Estimates, from a fitted model

# ML-estimated total thermal conductivity [W/m·K]; ML-estimated compression modulus [GPa]
MgV2Se4, 2.42, 71
CaHf2MgO6, 3.53, 166
Ba2.85Sr0.15TiNb2O9, 13.2, 163
Bi2Er6Pt, 3.34, 69
DySbSe2O, 1.53, 63
LiAl2AgS4, 1.59, 59
Bi3Cr2Cu, 6.5, 57
CeSc0.792Te0.088Sb, 1.82, 63
YMnBi, 2.21, 59
Zr6FeAs2, 10.9, 124
GeIr4Se8, 2.63, 112
technetium triiodide, 1.04, 13.1
BeNi2Sb, 35.2, 145
Al0.92In0.08As, 20.4, 73
AlFe2Mo, 19.4, 191
Mg2Ru, 21.3, 89